Surrogate-model predictions

compound & symmetry & system & theory & result \\
\hline
wurtzite GaN & No. 186 & complex formed by arsenic replacing nitrogen and zirconium replacing gallium & ML-estimated HSE06 & binding energy (positive = bound) for p-type limit, E$_F$ = E$_v$ -0.52 eV \\
alpha-quartz SiO2 & P3221 & Mg on Si's site next to a vacancy of Si & ML-estimated HSE06 & binding energy (positive = bound) for neutral pair from neutral constituents 3.58 eV \\
molybdenite (MoS$_2$) & No. 194 & complex formed by magnesium replacing molybdenum and tantalum replacing molybdenum & ML-HSE06 & binding energy (positive = bound) for (Mg$_\text{Mo}$–Ta$_\text{Mo}$)′′ from Mg$_\text{Mo}$′ + Ta$_\text{Mo}$′ -0.27 eV \\
A-type La$_2$O$_3$ & - & complex formed by the beryllium interstitial and the manganese interstitial & ML-estimated HSE06 & binding energy (positive = bound) for (Be$_\text{i}$–Mn$_\text{i}$)$^{•}$ from Be$_\text{i}^{••}$ + Mn$_\text{i}$′ 0.92 eV \\
ZrSiO4 & I41/amd & Mg on Zr's site next to Sn on Zr's site & ML-HSE06 & binding energy (positive = bound) for neutral pair from neutral constituents 0.14 eV \\
InGaZnO$_4$ & No. 10 & complex formed by strontium replacing zinc and the indium vacancy, ordered alloy phase & ML-predicted HSE06 & binding energy (positive = bound) for (Sr$_\text{Zn}$–V$_\text{In}$)′′′ from Sr$_\text{Zn}^{×}$ + V$_\text{In}$′′′ 0.41 eV \\
rhombohedral LaAlO$_3$ & No. 167 & complex formed by indium replacing lanthanum and a lanthanum self-interstitial & ML-estimated HSE06 & binding energy (positive = bound) for (In$_\text{La}$–La$_\text{i}$)$^{•••}$ from In$_\text{La}^{×}$ + La$_\text{i}^{•••}$ 0.74 eV \\
HfSiO4 & I41/amd & Fe on Si's site next to interstitial F & ML-estimated HSE06 & binding energy (positive = bound) for n-type limit, E$_F$ = E$_c$ -0.32 eV \\
monoclinic HfO$_2$ & No. 14 & complex formed by selenium replacing oxygen and the vanadium interstitial & ML-predicted HSE06 & binding energy (positive = bound) for (Se$_\text{O}$–vanadium$_\text{i}$)$^{••}$ from Se$_\text{O}^{×}$ + vanadium$_\text{i}^{••}$ 0.37 eV \\
monoclinic Ga$_2$O$_3$ & - & complex formed by boron replacing gallium and sulfur replacing oxygen & ML-predicted HSE06 & binding energy (positive = bound) for (B$_\text{Ga}$–S$_\text{O}$)$^{••••}$ from B$_\text{Ga}^{×}$ + S$_\text{O}^{••••}$ 1.57 eV \\
Si$_2$N$_2$O & No. 36 & complex formed by aluminum replacing silicon and chlorine replacing oxygen & estimated HSE06 & binding energy (positive = bound) for neutral pair from neutral constituents 5.58 eV \\
m-ZrO$_2$ & - & complex formed by barium replacing zirconium and the sodium interstitial & estimated HSE06 & binding energy (positive = bound) for neutral pair from neutral constituents 3.88 eV \\
diamond (C) & - & complex formed by beryllium on a lattice site and the beryllium interstitial & estimated HSE06 & binding energy (positive = bound) for (Be$_\text{C}$–Be$_\text{i}$)$^{•}$ from Be$_\text{C}^{×}$ + Be$_\text{i}^{•}$ 3.06 eV \\
3C-SiC & No. 216 & complex formed by chlorine replacing carbon and the carbon vacancy & estimated HSE06 & binding energy (positive = bound) for (Cl$_\text{C}$–V$_\text{C}$)$^{••••}$ from Cl$_\text{C}^{••}$ + V$_\text{C}^{••}$ -0.67 eV \\
wurtzite AlN & - & complex formed by tungsten replacing aluminum and the beryllium interstitial & estimated HSE06 & binding energy (positive = bound) for (W$_\text{Al}$–Be$_\text{i}$)′ from W$_\text{Al}$′ + Be$_\text{i}^{×}$ 1.51 eV \\
diamond cubic Si & - & complex formed by nitrogen on a lattice site and the copper interstitial & ML-predicted HSE06 & binding energy (positive = bound) for n-type limit, E$_F$ = E$_c$ 1.4 eV \\
cubic Y2O3 & Ia-3 & La on Y's site next to Sr on Y's site & ML-predicted HSE06 & binding energy (positive = bound) for (La$_\text{Y}$–Sr$_\text{Y}$)$^{×}$ from La$_\text{Y}^{×}$ + Sr$_\text{Y}^{×}$ 0.16 eV \\
zinc-blende Si$_{0.5}$Ge$_{0.5}$ & No. 216 & complex formed by tin replacing silicon and the fluorine interstitial, ordered alloy phase & surrogate HSE06 & binding energy (positive = bound) for E$_F$ = E$_v$ + E$_g$/2 0.06 eV \\
cassiterite (SnO$_2$) & - & complex formed by indium replacing tin and the nickel interstitial & surrogate HSE06 & binding energy (positive = bound) for (In$_\text{Sn}$–Ni$_\text{i}$)$^{••}$ from In$_\text{Sn}^{×}$ + Ni$_\text{i}^{••}$ 1.15 eV \\
bixbyite In$_2$O$_3$ & - & complex formed by lanthanum replacing indium and sulfur replacing oxygen & estimated HSE06 & binding energy (positive = bound) for (La$_\text{In}$–S$_\text{O}$)$^{••}$ from La$_\text{In}^{×}$ + S$_\text{O}^{••}$ 0.16 eV \\
CuAu-type In$_{0.5}$Ga$_{0.5}$As & - & complex formed by boron replacing gallium and niobium replacing gallium, ordered alloy phase & surrogate HSE06 & binding energy (positive = bound) for (B$_\text{Ga}$–Nb$_\text{Ga}$)$^{×}$ from B$_\text{Ga}^{×}$ + Nb$_\text{Ga}^{×}$ 0.07 eV \\
ordered Hf$_{0.5}$Zr$_{0.5}$O$_2$ & No. 7 & complex formed by calcium replacing hafnium and strontium replacing zirconium, ordered alloy phase & ML-estimated HSE06 & binding energy (positive = bound) for (Ca$_\text{Hf}$–Sr$_\text{Zr}$)′′ from Ca$_\text{Hf}$′′ + Sr$_\text{Zr}^{×}$ 0.55 eV \\
hexagonal GeO$_2$ & - & complex formed by fluorine replacing oxygen and the carbon interstitial & ML-HSE06 & binding energy (positive = bound) for (F$_\text{O}$–C$_\text{i}$)$^{•}$ from F$_\text{O}^{•}$ + C$_\text{i}^{×}$ 1.98 eV \\
2H-WSe$_2$ & - & complex formed by boron replacing tungsten and phosphorus replacing selenium & surrogate HSE06 & binding energy (positive = bound) for (B$_\text{W}$–P$_\text{Se}$)′′ from B$_\text{W}$′ + P$_\text{Se}$′ -0.28 eV \\